These calculated values have been blurred a little, so none is exact

We ran approximate HSE06 on Al on Hf's site next to Ta on Hf's site in HfO2 [Pca21] and found that its binding energy (positive if they attract) (between neutral defects) is 3.87 eV.